- monoclinic Cu2SnS3(010)/monoclinic SrAl4O7(001) junction: ML-r2SCAN+rVV10 with HSE06 band edges valence offset (film less substrate) 2.6 eV
- P63mc AlN(10-10) on I-42d CuGaSe2(101): ML-r2SCAN+rVV10 with HSE06 band edges valence offset (film less substrate) -1.8 eV
- cubic GeTe(111)/orthorhombic MgB4(100) junction: ML-r2SCAN+rVV10 with HSE06 band edges valence offset (film less substrate) -0.5 eV
- orthorhombic RuP2(101)/rhombohedral TlBiS2(10-14) junction, fit 2: ML-r2SCAN+rVV10 with HSE06 band edges valence offset (film less substrate) 0.0 eV
- tetragonal LaCuOS(001)/rhombohedral CaPdF6(12-32) junction: ML-r2SCAN+rVV10 with HSE06 band edges valence offset (film less substrate) 3.2 eV
- Fm-3m Mg2Sn(111) on Pnma ScAlO3(100): ML-r2SCAN+rVV10 with HSE06 band edges valence offset (film less substrate) 4.9 eV
- cubic CsF(110)/orthorhombic KO(110) junction: ML-r2SCAN+rVV10 with HSE06 band edges valence offset (film less substrate) -3.4 eV
- cubic GeTe(111)/tetragonal CuGaS2(101) junction: ML-r2SCAN+rVV10 with HSE06 band edges valence offset (film less substrate) 1.1 eV
- rhombohedral BaSnF6(11-20)/cubic PbS(111) junction: ML-r2SCAN+rVV10 with HSE06 band edges valence offset (film less substrate) -6.9 eV
- SiC(111)B [F-43m]/orthorhombic Ta3N5(001) junction: ML-r2SCAN+rVV10 with HSE06 band edges valence offset (film less substrate) 0.7 eV
- P-4m2 CdZnTe2(100) [zincblende (110)] on P21/c LaTaO4(100): ML-r2SCAN+rVV10 with HSE06 band edges valence offset (film less substrate) 2.9 eV
- Pmmn CrSBr(001) on F-43m ZnSe(100), fit 2: ML-r2SCAN+rVV10 with HSE06 band edges valence offset (film less substrate) -1.3 eV